Rough figures, taken from calculations and perturbed at random

## monoclinic HfO2, complex of a Ti atom occupying a Hf lattice site and a Lu atom occupying a Hf lattice site
approximate DFT-HSE06 results
binding energy (positive means attraction) for (Lu_Hf-Ti_Hf)^{+} from Lu_Hf^{0} + Ti_Hf^{+}: 0.28 eV

## bixbyite In2O3, complex of a Sn atom occupying an In lattice site and a Mg atom occupying an In lattice site
approximate DFT-HSE06 results
remark: the host may rearrange around Mg_In(+1)
binding energy (positive means attraction) for Fermi level at the host's own trapped hole's level: -0.13 eV